# Estimates from a network trained on simulations for known or invented materials (not calculations)

ML-r²SCAN predicts that F in the Ag matrix (T = 600 K) has a grain-boundary segregation free energy ΔG<sub>seg</sub> of -0.6 eV. ML-r²SCAN predicts that Ge in the W matrix (T = 550 K) has a grain-boundary segregation free energy ΔG<sub>seg</sub> of -1.5 eV. ML-r²SCAN gives Sn solute in hcp Co at 600 K a grain-boundary segregation free energy ΔG<sub>seg</sub> of -0.6 eV. ML-r²SCAN predicts that Si solute in hcp Co at 500 K has a grain-boundary segregation free energy ΔG<sub>seg</sub> of -0.3 eV. ML-r²SCAN gives Bi in the Mo matrix (T = 550 K) a grain-boundary segregation free energy ΔG<sub>seg</sub> of -1.6 eV. ML-r²SCAN predicts that Al in the Mo matrix (T = 600 K) has a grain-boundary segregation free energy ΔG<sub>seg</sub> of -0.2 eV. ML-r²SCAN gives Zn in hcp Co at 900 K a grain-boundary segregation free energy ΔG<sub>seg</sub> of -0.1 eV. ML-r²SCAN gives Be in the Pd matrix (T = 800 K) a grain-boundary segregation free energy ΔG<sub>seg</sub> of -0.5 eV. ML-r²SCAN gives Au in the Cu matrix (T = 800 K) a grain-boundary segregation free energy ΔG<sub>seg</sub> of -0.3 eV. ML-r²SCAN gives Cd in the Au matrix (T = 550 K) a grain-boundary segregation free energy ΔG<sub>seg</sub> of -0.2 eV. ML-r²SCAN gives Y in the Au matrix (T = 650 K) a grain-boundary segregation free energy ΔG<sub>seg</sub> of -0.4 eV. ML-r²SCAN gives Bi in the Ni matrix (T = 700 K) a grain-boundary segregation free energy ΔG<sub>seg</sub> of -1.1 eV. ML-r²SCAN predicts that La in Al at 900 K has a grain-boundary segregation free energy ΔG<sub>seg</sub> of -1.8 eV. ML-r²SCAN gives Ti in the Cu matrix (T = 800 K) a grain-boundary segregation free energy ΔG<sub>seg</sub> of -0.4 eV. ML-r²SCAN gives Cd in the Cu matrix (T = 500 K) a grain-boundary segregation free energy ΔG<sub>seg</sub> of -0.5 eV. ML-r²SCAN predicts that Bi in the Cu matrix (T = 750 K) has a grain-boundary segregation free energy ΔG<sub>seg</sub> of -1.0 eV. ML-r²SCAN gives O in the Ag matrix (T = 550 K) a grain-boundary segregation free energy ΔG<sub>seg</sub> of -0.4 eV. ML-r²SCAN gives Ta in the Rh matrix (T = 700 K) a grain-boundary segregation free energy ΔG<sub>seg</sub> of -0.2 eV. ML-r²SCAN gives Bi in Ta at 650 K a grain-boundary segregation free energy ΔG<sub>seg</sub> of -0.7 eV. ML-r²SCAN gives Zr in the Mo matrix (T = 400 K) a grain-boundary segregation free energy ΔG<sub>seg</sub> of -0.7 eV. ML-r²SCAN predicts that Ta in the Al matrix (T = 550 K) has a grain-boundary segregation free energy ΔG<sub>seg</sub> of -0.3 eV. ML-r²SCAN gives I in the Cu matrix (T = 400 K) a grain-boundary segregation free energy ΔG<sub>seg</sub> of -1.3 eV. ML-r²SCAN gives C in the Ru matrix (T = 600 K) a grain-boundary segregation free energy ΔG<sub>seg</sub> of -1.1 eV. ML-r²SCAN gives Sr in the Mo matrix (T = 450 K) a grain-boundary segregation free energy ΔG<sub>seg</sub> of -2.2 eV. ML-r²SCAN predicts that S in Cu at 750 K has a grain-boundary segregation free energy ΔG<sub>seg</sub> of -0.9 eV. ML-r²SCAN gives W in the Ta matrix (T = 600 K) a grain-boundary segregation free energy ΔG<sub>seg</sub> of -0.1 eV. ML-r²SCAN predicts that Sn in the Cu matrix (T = 400 K) has a grain-boundary segregation free energy ΔG<sub>seg</sub> of -0.6 eV. ML-r²SCAN predicts that Ti in the Rh matrix (T = 500 K) has a grain-boundary segregation free energy ΔG<sub>seg</sub> of -0.2 eV. ML-r²SCAN predicts that O in the Pt matrix (T = 750 K) has a grain-boundary segregation free energy ΔG<sub>seg</sub> of -0.5 eV. ML-r²SCAN predicts that P in the Ti matrix (T = 550 K) has a grain-boundary segregation free energy ΔG<sub>seg</sub> of -0.7 eV. ML-r²SCAN predicts that V in the Ta matrix (T = 550 K) has a grain-boundary segregation free energy ΔG<sub>seg</sub> of -0.4 eV. ML-r²SCAN gives I in the Ni matrix (T = 800 K) a grain-boundary segregation free energy ΔG<sub>seg</sub> of -1.3 eV.